Surrogate-model predictions for possibly hypothetical materials (not simulated directly):

crystal	method	remark	n-type Schottky barrier [eV]
PtSn deposited on AlP(110)	ML-r2SCAN with HSE06 band edges	this method failed a lab check	0.92
ErGa2 deposited on InAs(100)	ML-r2SCAN with HSE06 band edges	this method failed a lab check; 4f levels left out	-0.57
NbZn3 deposited on Ge(100)	ML-r2SCAN with HSE06 band edges	this method failed a lab check	0.53
TaAl3 on Si(111), with segregated As	ML-r2SCAN with HSE06 band edges	this method failed a lab check	0.41
PdSn deposited on c-BN(001)	ML-r2SCAN with HSE06 band edges	this method failed a lab check	3.27
ScGe deposited on Ga2AsSb(001)	ML-r2SCAN with HSE06 band edges	this method failed a lab check	-0.08
Sc3Si5 deposited on GaN(000-1)	ML-r2SCAN with HSE06 band edges	this method failed a lab check	0.08
Ta2AlC on ZnO(000-1)	ML-r2SCAN with HSE06 band edges	this method failed a lab check	0.06
Tb deposited on ZnO(000-1)	ML-r2SCAN with HSE06 band edges	this method failed a lab check; 4f levels left out	-0.10
YPt3 deposited on Ge(110)	ML-r2SCAN with HSE06 band edges	this method failed a lab check	0.63
MoN deposited on GaAs(100)	ML-r2SCAN with HSE06 band edges	this method failed a lab check	0.73
ZrNi3 deposited on F-terminated diamond(100)	ML-r2SCAN with HSE06 band edges	this method failed a lab check	0.84
ScAg4 on c-BN(110)	ML-r2SCAN with HSE06 band edges	this method failed a lab check	2.57
YZn deposited on 6H-SiC(000-1)	ML-r2SCAN with HSE06 band edges	this method failed a lab check	1.87
La2Ni3 deposited on GaP(100)	ML-r2SCAN with HSE06 band edges	this method failed a lab check	0.95
LaRh2 deposited on β-Ga2O3(-201)	ML-r2SCAN with HSE06 band edges	this method failed a lab check	-0.05
TiB2 on GaN(000-1)	ML-r2SCAN with HSE06 band edges	this method failed a lab check	0.14
Sr5Ge3 deposited on 6H-SiC(000-1)	ML-r2SCAN with HSE06 band edges	this method failed a lab check	2.36
ZrNi on AlGaAs2(001)	ML-r2SCAN with HSE06 band edges	this method failed a lab check	0.75
AuCu deposited on 3C-SiC(110)	ML-r2SCAN with HSE06 band edges	this method failed a lab check	0.55
Ti3Cu4 deposited on AlGaAs2(110)	ML-r2SCAN with HSE06 band edges	this method failed a lab check	0.71
ScZn deposited on Si(111)	ML-r2SCAN with HSE06 band edges	this method failed a lab check	0.18
VNi3 deposited on GaN(10-10)	ML-r2SCAN with HSE06 band edges	this method failed a lab check	0.78
TaGe2 deposited on Ga2AsSb(110)	ML-r2SCAN with HSE06 band edges	this method failed a lab check	0.12